Q: What does ML-r2SCAN+rVV10 with HSE06 band edges give for the interface between K(110) and baddeleyite-structured ZrO2(001)?
A: The φ_Bn is 0.45 eV.

Q: What does ML-r2SCAN with HSE06's shift give for amorphous Sb35S55Se10 (remark: a learned potential made the glass; this method failed a lab check)?
A: The predicted Tauc gap energy E_T is 1.67 eV.

Task: estimate the ML-r2SCAN+rVV10 result for Ga at infinite dilution in C in P63/mmc.
Answer: heat of solution with respect to the pure elemental solute 6.91 eV

Q: What does ML-r2SCAN+rVV10 with HSE06 band edges give for P212121 Rb2S5(001) on Pm-3m UO3(100)?
A: The hole barrier from Rb2S5 into UO3 is 1.17 eV.